crystal & symmetry & case & functional & remark & result \\
\hline
Ta2CdO6 & P42/mnm & antisite Ta on the Cd sublattice (Ta_Cd), in the growth environment that most promotes this defect & ML-r²SCAN with HSE06 band edges & further charges may be stable & formation energy with the Fermi level at midgap -2.43 eV \\
Sc2GeSe4 & Fd-3m & Zr atom occupying a Sc lattice site (Zr_Sc), in the growth environment that most promotes this defect & ML-r²SCAN+rVV10 with HSE06 band edges & further charges may be stable & formation energy with the Fermi level at midgap 0.57 eV \\
SrBa4O5 & I4/m & Li atom occupying a Sr lattice site (Li_Sr), in the growth environment that most promotes this defect & ML-r²SCAN with HSE06 band edges & further charges may be stable & formation energy with the Fermi level at midgap 0.43 eV \\
alpha-Al4SiC4 & - & B atom occupying a C lattice site (B_C), in the growth environment that most promotes this defect & ML-r²SCAN with HSE06 band edges & further charges may be stable & formation energy with the Fermi level at midgap 0.68 eV \\
BTaO4 & Pbcn & O interstitial (O_i), in the growth environment that most promotes this defect & ML-r²SCAN with HSE06 band edges & further charges may be stable & formation energy with the Fermi level at midgap 3.84 eV \\
SrZn2O3 & Immm & Cl atom occupying an O lattice site (Cl_O), in the growth environment that most promotes this defect & ML-r²SCAN with HSE06 band edges & further charges may be stable & formation energy with the Fermi level at midgap 1.35 eV \\
Pb2ZrTiO6 & R3m & Nb on Ti's site, in the growth that favours it most & ML-r²SCAN with HSE06 band edges & further charges may be stable & formation energy with the Fermi level at midgap 0.21 eV \\
Na2Y2HfSe6 & C2/m & Na vacancy, in the growth that favours it most & ML-r²SCAN+rVV10 with HSE06 band edges & further charges may be stable & formation energy with the Fermi level at midgap 0.27 eV \\
C28H36N2 & P-1 & C monovacancy (V_C), in the growth environment that most promotes this defect & ML-r²SCAN with HSE06 band edges & further charges may be stable & formation energy with the Fermi level at midgap 0.43 eV \\
CoBiC3O3 & I41/amd & Pb atom occupying a Bi lattice site (Pb_Bi) & an ML model of the study of a defect (r²SCAN+rVV10, against HSE06's band edges) & further charges may be stable & defect formation enthalpy at mid-gap EF under the growth conditions most favourable to the defect 0.70 eV \\
Ta4Ag2O11 & R-3c & C atom occupying an O lattice site (C_O) & an ML model of the study of a defect (r²SCAN, against HSE06's band edges) & further charges may be stable & defect formation enthalpy at mid-gap EF under the growth conditions most favourable to the defect 6.18 eV \\
AlCuP2S6 & Fdd2 & F atom occupying a S lattice site (F_S), in the growth environment that most promotes this defect & ML-r²SCAN with HSE06 band edges & further charges may be stable & formation energy with the Fermi level at midgap 1.49 eV \\
SrRh2Se4 & R-3m & Se vacancy, in the growth that favours it most & ML-r²SCAN+rVV10 with HSE06 band edges & further charges may be stable & formation energy with the Fermi level at midgap 1.85 eV \\
Ba3Nb2O18P4 & P-1 & W atom occupying a Nb lattice site (W_Nb), in the growth environment that most promotes this defect & ML-r²SCAN with HSE06 band edges & further charges may be stable & formation energy with the Fermi level at midgap -1.00 eV \\
Al3TiTm2SiO11 & Cmcm & O monovacancy (V_O), in the growth environment that most promotes this defect & ML-r²SCAN with HSE06 band edges & further charges may be stable & formation energy with the Fermi level at midgap 2.10 eV \\
SnZn2SiAs4 & I-4 & antisite Zn on the Sn sublattice (Zn_Sn), in the growth environment that most promotes this defect & ML-r²SCAN+rVV10 with HSE06 band edges & further charges may be stable & formation energy with the Fermi level at midgap 0.20 eV \\
MgS & P63/mmc & Co on Mg's site, in the growth that favours it most & ML-r²SCAN+rVV10 with HSE06 band edges & further charges may be stable & formation energy with the Fermi level at midgap 0.54 eV \\
PtTiGe & F-43m & As atom occupying a Ge lattice site (As_Ge), in the growth environment that most promotes this defect & ML-r²SCAN with HSE06 band edges & further charges may be stable & formation energy with the Fermi level at midgap 0.14 eV \\
Mo2V3RbO14 & Cm & Mo monovacancy (v_Mo), in the growth environment that most promotes this defect & ML-r²SCAN with HSE06 band edges & further charges may be stable & formation energy with the Fermi level at midgap 5.97 eV \\
SnAl2Te4 & I4 & Te monovacancy (V_Te), in the growth environment that most promotes this defect & ML-r²SCAN with HSE06 band edges & further charges may be stable & formation energy with the Fermi level at midgap 2.07 eV \\
ZnInGaO4 & R3m & Ge on O's site, in the growth that favours it most & ML-r²SCAN with HSE06 band edges & further charges may be stable & formation energy with the Fermi level at midgap 2.17 eV \\
TiK2O3 & Cmcm & Al atom occupying a Ti lattice site (Al_Ti), in the growth environment that most promotes this defect & ML-r²SCAN with HSE06 band edges & further charges may be stable & formation energy with the Fermi level at midgap 0.49 eV \\
SiSe2 & Ibam & N atom occupying a Se lattice site (N_Se) & an ML model of the study of a defect (r²SCAN+rVV10, against HSE06's band edges, with one trapped carrier's self-interaction removed) & further charges may be stable & defect formation enthalpy at mid-gap EF under the growth conditions most favourable to the defect 2.34 eV \\
Hf3Ni3Bi4 & I-43d & interstitial Sb & an ML model of the study of a defect (r²SCAN, against HSE06's band edges) & further charges may be stable & defect formation enthalpy at mid-gap EF under the growth conditions most favourable to the defect 3.83 eV \\